Estimates for ideal, clean interfaces

{"formula": "defect chalcopyrite ZnIn2Te4(100)/rock-salt NaI(100)", "xc": "estimated r2SCAN+rVV10", "work of interfacial separation [J/m²]": 0.16}
{"formula": "rock-salt ThP(100)/tetragonal Y2BiO2(001)", "xc": "estimated r2SCAN+rVV10", "work of interfacial separation [J/m²]": 1.45}
{"formula": "rock-salt TbTe(100)/cubic HfC(100)", "xc": "estimated r2SCAN+rVV10", "work of interfacial separation [J/m²]": 0.93}
{"formula": "orthorhombic CrB(010)/cubic LaSn3(100)", "xc": "estimated r2SCAN+rVV10", "work of interfacial separation [J/m²]": 3.22}
{"formula": "tetragonal Zr2Si(101)/L12 VIr3(100)", "xc": "estimated r2SCAN+rVV10", "work of interfacial separation [J/m²]": 4.99}
{"formula": "tetragonal ZnSiAs2(110)/orthorhombic TlI(001)", "xc": "estimated r2SCAN+rVV10", "work of interfacial separation [J/m²]": 0.42}
{"formula": "body-centered tetragonal In(001)/trigonal Li2ZrF6(10-10)", "xc": "estimated r2SCAN+rVV10", "remark": "this method failed a lab check: work of separation", "work of interfacial separation [J/m²]": 0.2}
{"formula": "P42/n Zr3Ge(100) on Pm-3m TaIr3(100)", "xc": "estimated r2SCAN+rVV10", "work of interfacial separation [J/m²]": 5.12}